Within ML-r²SCAN+rVV10, a ZrMo2(110)/VN(100) stack (remark: this method failed a lab check) is found to have an interfacial work of separation of 3.4 J m-2.
Fm-3m Li2Se(111) on Pmmn Cu3Sn(001) was studied in ML-r²SCAN+rVV10 (remark: this method failed a lab check), where its interfacial work of separation equals 0.6 J m-2.
Within ML-r²SCAN+rVV10, an Al(111)/Y2Ti2O7(100) stack (remark: this method failed a lab check) is found to have an interfacial work of separation of 1.0 J m-2.
Within ML-r²SCAN+rVV10, a SiTe2(10-10)/NbBO4(110) stack (remark: this method failed a lab check) is found to have an interfacial work of separation of 0.3 J m-2.
Within ML-r²SCAN+rVV10, a SrTiO3(110)/NaMgAs(001) stack (remark: this method failed a lab check) is found to have an interfacial work of separation of 0.5 J m-2.
a TiS2(0001)/TiN(100) stack was studied in ML-r²SCAN+rVV10 (remark: this method failed a lab check), where its interfacial work of separation equals 1.3 J m-2.
Within ML-r²SCAN+rVV10, P63/mmc V2AlC(0001) on Fm-3m HfO2(111) (remark: this method failed a lab check) is found to have an interfacial work of separation of 2.2 J m-2.
a BaPd(010)/KMgH3(110) stack was studied in ML-r²SCAN+rVV10 (remark: this method failed a lab check), where its interfacial work of separation equals 0.5 J m-2.
C2/c Ba2ZnO3(010) on P42/mnm GeO2(100) was studied in ML-r²SCAN+rVV10 (remark: this method failed a lab check), where its interfacial work of separation equals 0.5 J m-2.
Within ML-r²SCAN+rVV10, a ScNbO4(110)/ZrOS(110) stack (remark: this method failed a lab check) is found to have an interfacial work of separation of 1.5 J m-2.
a Nb(100)/SiGe(110) stack was studied in ML-r²SCAN+rVV10 (remark: this method failed a lab check), where its interfacial work of separation equals 3.7 J m-2.
a BAs(100)/Ca3PN(110) stack was studied in ML-r²SCAN+rVV10 (remark: this method failed a lab check), where its interfacial work of separation equals 1.5 J m-2.
a RbCl(100)/GaF3(01-12) stack was studied in ML-r²SCAN+rVV10 (remark: this method failed a lab check), where its interfacial work of separation equals 0.2 J m-2.
Within ML-r²SCAN+rVV10, a RbSmO2(0001)/CuInO2(11-20) stack (remark: this method failed a lab check) is found to have an interfacial work of separation of 0.4 J m-2.
Within ML-r²SCAN+rVV10, a TiW(111) [bcc (111)]/YVO4(100) stack (remark: this method failed a lab check) is found to have an interfacial work of separation of 2.3 J m-2.
a WSi2(001)/tetragonal ZrOS(001) stack was studied in ML-r²SCAN+rVV10 (remark: this method failed a lab check), where its interfacial work of separation equals 1.3 J m-2.
a Nb2Se3(10-1)/CuBS2(110) stack was studied in ML-r²SCAN+rVV10 (remark: this method failed a lab check), where its interfacial work of separation equals 0.3 J m-2.
a LiI(100)/NiB(010) stack was studied in ML-r²SCAN+rVV10 (remark: this method failed a lab check), where its interfacial work of separation equals 0.6 J m-2.
Within ML-r²SCAN+rVV10, a ZnTe(110)/Nb5Ge3(110) stack (remark: this method failed a lab check) is found to have an interfacial work of separation of 2.0 J m-2.
Within ML-r²SCAN+rVV10, a β-Co(111)/Al4C3(0001) stack (remark: this method failed a lab check) is found to have an interfacial work of separation of 1.8 J m-2.
Within ML-r²SCAN+rVV10, Pa-3 RuTe2(110) on P-3m1 HfS2(0001) (remark: this method failed a lab check) is found to have an interfacial work of separation of 0.3 J m-2.
a Li(110)/FeS(0001) [P-6m2] stack was studied in ML-r²SCAN+rVV10 (remark: this method failed a lab check), where its interfacial work of separation equals 2.5 J m-2.
Within ML-r²SCAN+rVV10, P63/mmc Mg(0001) on Pm-3m TbMg(111) (remark: this method failed a lab check) is found to have an interfacial work of separation of 1.6 J m-2.
a LaZn5(10-10)/La2Hf2O7(110) stack was studied in ML-r²SCAN+rVV10 (remark: this method failed a lab check), where its interfacial work of separation equals 1.1 J m-2.
Within ML-r²SCAN+rVV10, a Li2O(111)/PtTe(0001) stack (remark: this method failed a lab check) is found to have an interfacial work of separation of 0.4 J m-2.
a TiRu(100)/ScTaO4(010) stack was studied in ML-r²SCAN+rVV10 (remark: this method failed a lab check), where its interfacial work of separation equals 2.1 J m-2.
a ThOTe(001)/Lu2O3(110) stack was studied in ML-r²SCAN+rVV10 (remark: this method failed a lab check), where its interfacial work of separation equals 0.4 J m-2.
Within ML-r²SCAN+rVV10, a PdHg(101)/AuSn(0001) stack (remark: this method failed a lab check) is found to have an interfacial work of separation of 1.9 J m-2.
Within ML-r²SCAN+rVV10, P-4m2 HgCdTe2(112) [zincblende (110)] on F-43m BeTe(110) (remark: this method failed a lab check) is found to have an interfacial work of separation of 0.3 J m-2.
a Cr(100)/GaAs(111)A stack, fit 2 was studied in ML-r²SCAN+rVV10 (remark: this method failed a lab check), where its interfacial work of separation equals 2.1 J m-2.
an Ag2SO4(011)/ErNiSb(110) stack was studied in ML-r²SCAN+rVV10 (remark: this method failed a lab check), where its interfacial work of separation equals 1.9 J m-2.
Im-3m W(110) on Cmcm TaB(111) was studied in ML-r²SCAN+rVV10 (remark: this method failed a lab check), where its interfacial work of separation equals 5.8 J m-2.